Fr2HfMg2B4O11 in P21, monoclinic by ML-r2SCAN -> conduction-band effective mass 0.5 m₀
Na4Nb2S11 in Pca21 by ML-r2SCAN+rVV10 -> conduction-band effective mass 2.8 m₀
FrRb3BeSiSe6 in P1 by ML-r2SCAN+rVV10, without spin-orbit coupling, over all directions -> conduction-band effective mass 1.5 m₀
TlNb2PS10 in Pca21 by ML-r2SCAN+rVV10 -> conduction-band effective mass 3 m₀
NaIn2O3 in P21/m, monoclinic by ML-r2SCAN+U -> conduction-band effective mass 0.4 m₀
Rb3Sc5CuAgSe10 in Pm, monoclinic by ML-r2SCAN+rVV10 -> conduction-band effective mass 0.9 m₀
Zr2SnO5 in Pnma, orthorhombic by ML-r2SCAN+rVV10 -> conduction-band effective mass 1.0 m₀
BaYAgSe3 in Cmcm, orthorhombic by ML-r2SCAN+rVV10 -> conduction-band effective mass 0.7 m₀
Rb3TiOF5 in I4mm, tetragonal by ML-r2SCAN -> conduction-band effective mass 20 m₀
Rb3AgS2 in R-3c, rhombohedral by ML-r2SCAN+rVV10 -> conduction-band effective mass 0.4 m₀
HgZnTeSe in Cc, monoclinic by ML-r2SCAN+rVV10 -> conduction-band effective mass 0.06 m₀
Li2TcH9 in Cm, monoclinic by ML-r2SCAN -> conduction-band effective mass 2.5 m₀
Co2P2O5 in P-1, triclinic by ML-r2SCAN+U -> conduction-band effective mass 14 m₀
indium oxide fluoride (InOF) in Pmmn, orthorhombic by ML-r2SCAN+rVV10 -> conduction-band effective mass 0.3 m₀
C15H14F2OSe in P-1, triclinic by ML-r2SCAN+rVV10 -> conduction-band effective mass 6 m₀
Ba4In6O13 in Amm2, orthorhombic by ML-r2SCAN -> conduction-band effective mass 0.3 m₀